| crystal | space group | method | birefringence Δn |
|---|---|---|---|
| monobasic potassium phosphate (KH₂PO₄) | #20 | ML-r²SCAN | 0.040 |
| LaVSnAsO₈ | #4 | ML-HSE06 | 0.108 |
| Co₂Ta₂O₇ | #227 | ML-HSE06, of the electrons alone, at long wavelengths | 0.000 |
| LiBP₆O₁₇ | #58 | ML-r2SCAN, of the electrons alone, at long wavelengths | 0.024 |